Im$\bar{3}$m K(100) on P2$_1$/c LaVO$_4$(001) by ML-r2SCAN+rVV10 with HSE06 band edges (remark: this method failed a lab check) => Schottky barrier height for electrons 0.51 eV
P$\bar{3}$m1 PtSe$_2$(0001) on Fm$\bar{3}$m HfO$_2$(110) by ML-r2SCAN+rVV10 with HSE06 band edges (remark: this method failed a lab check) => Schottky barrier height for electrons 3.78 eV
P63/mmc Ti2AlC(0001) on F-43m BeS(110) by ML-r2SCAN+rVV10 with HSE06 band edges (remark: this method failed a lab check) => Schottky barrier height for electrons 1.01 eV
Pnma Co$_2$Si(100) on Fd$\bar{3}$m MgAl$_2$O$_4$(100) by ML-r2SCAN+rVV10 with HSE06 band edges (remark: this method failed a lab check) => Schottky barrier height for electrons 3.40 eV
Im-3m Cs(100) on Fm-3m PbS(100) by ML-r2SCAN+rVV10 with HSE06 band edges (remark: this method failed a lab check) => Schottky barrier height for electrons -0.68 eV
I4/mmm In(110) on P$\bar{3}$m1 CaMg$_2$As$_2$(10$\bar{1}$1) by ML-r2SCAN+rVV10 with HSE06 band edges (remark: this method failed a lab check) => Schottky barrier height for electrons 1.07 eV
P6/mmm MgB$_2$(10$\bar{1}$0) on F$\bar{4}$3m CuI(110) by ML-r2SCAN+rVV10 with HSE06 band edges (remark: this method failed a lab check) => Schottky barrier height for electrons 1.62 eV
C2/m NbSb2(20-1) on C2/m Ga2O3(100) by ML-r2SCAN+rVV10 with HSE06 band edges (remark: this method failed a lab check) => Schottky barrier height for electrons 1.07 eV
I4/mmm NbPd$_3$(001) on I4mm BaSrTi$_2$O$_6$(110) [perovskite (100)] by ML-r2SCAN+rVV10 with HSE06 band edges (remark: this method failed a lab check) => Schottky barrier height for electrons 0.17 eV
P6$_3$/mmc C(0001) on Fm$\bar{3}$m CdF$_2$(110), coincidence cell 3 by ML-r2SCAN+rVV10 with HSE06 band edges (remark: this method failed a lab check) => Schottky barrier height for electrons 1.30 eV
P6$_3$/mmc C(0001) on Amm2 BaTiO$_3$(100) by ML-r2SCAN+rVV10 with HSE06 band edges (remark: this method failed a lab check) => Schottky barrier height for electrons 1.16 eV
Fd$\bar{3}$m ZrW$_2$(111) on 6H SiC(10$\bar{1}$0) by ML-r2SCAN+rVV10 with HSE06 band edges (remark: this method failed a lab check) => Schottky barrier height for electrons 1.32 eV
Fm-3m Pb(110) on Fdd2 Ba3P4(010) by ML-r2SCAN+rVV10 with HSE06 band edges (remark: this method failed a lab check) => Schottky barrier height for electrons 0.41 eV
I4/mmm TiAl$_3$(101) on Pbcm PbO(100), coincidence cell 2 by ML-r2SCAN+rVV10 with HSE06 band edges (remark: this method failed a lab check) => Schottky barrier height for electrons 0.57 eV
P-3m1 PdTe2(0001) on F-43m AlSb(110) by ML-r2SCAN+rVV10 with HSE06 band edges (remark: this method failed a lab check) => Schottky barrier height for electrons 1.02 eV
P6$_3$/mmc Tm(10$\bar{1}$0) on R$\bar{3}$m MgCN$_2$(01$\bar{1}$2) by ML-r2SCAN+rVV10 with HSE06 band edges (remark: this method failed a lab check; 4f levels left out) => Schottky barrier height for electrons 1.36 eV